All values below are estimates from a machine-learned model of what the named method would give, not calculations or measurements. Some random noise has been added.

The entry for Cu(111) bonded to orthorhombic perovskite-type LaGaO3(100) with 9.4 atoms/nm² of Mn in between (remark: this method failed a lab check: a work of adhesion's change between two substrates) records the ML-r2SCAN+rVV10 relaxed interfacial work of separation as 2.3 J/m².
When Sn(100) in contact with W2C(111) (ζ-Fe2N structure) across an interface containing C at 5.1 atoms per nm² (remark: this method has passed no lab check, and failed one on pairs that react) is treated with ML-r2SCAN+rVV10, the interfacial work of separation (both surfaces relaxed, impurity retained by the one that binds it more strongly) is 1.4 J/m².
For reference, the ML-r2SCAN+rVV10 film-substrate work of separation (including relaxation, with the impurity remaining on the surface where it is more stable) for the CoAl(110)/rhombohedral MoB2-type MoB2(10-14) stack with a sheet density of 4.3e14 H atoms per cm² between the layers (remark: this method has passed no lab check, and failed one on pairs that react) is 3.13 J/m².
In this work, the relaxed interfacial work of separation for the Cu(001)/Sr-ended cubic perovskite-type SrMoO3(001) interface after the addition of N at 0.62 monolayer coverage (remark: this method has passed no lab check, and failed one on pairs that react) at the ML-r2SCAN+rVV10 level is 0.3 J/m².
ML-r2SCAN+rVV10 separation energy per unit area (after relaxation, impurity kept on the side that minimizes the energy) for an overlayer of Ti(0001) on fluorite-type CaF2(111) with Cl impurities at 4.5e14 cm⁻² at the buried interface (remark: this method failed a lab check: a work of adhesion's change between two substrates): 0.51 J/m².
For a system consisting of Pd(001) deposited over 6.9 atoms of F per square nanometre on PtCoO2(11-20) (delafossite structure) (remark: this method has passed no lab check, and failed one on pairs that react), the ML-r2SCAN+rVV10 work of separation (relaxed, with the impurity staying on whichever surface gives the lower energy) is about 2.1 J/m².
In ML-r2SCAN, the work of adhesion (energy per area to part the interface into relaxed surfaces, leaving the impurity where the energy is lower) associated with the Tl(0001)/B-ended aluminium diboride-type TaB2(0001) stack with N at 9.4 atoms per nm² between the layers (remark: not checked against measurements) is 0.6 J/m².
Property: work of adhesion (energy per area to part the interface into relaxed surfaces, leaving the impurity where the energy is lower); system: TiN(001) in contact with ilmenite-type ZnTiO3(10-14) across an interface containing N at 10.6 atoms per nm² (remark: this method failed a lab check: a work of adhesion's change between two substrates); ML-r2SCAN+rVV10 value: 0.54 J/m2.
